Estimates for ideal, clean interfaces

Fm-3m Ag(100) on Pnma Sb2Se3(100) by ML-predicted r2SCAN+rVV10 (remark: this method failed a lab check: work of separation) → interface separation energy 0.7 J/m^2
rhombohedral RbTmO$_2$(10$\bar{1}$1) covered by L10 MnPt(110) by ML-predicted r2SCAN+rVV10 (remark: this method failed a lab check: work of separation) → interface separation energy 0.6 J/m^2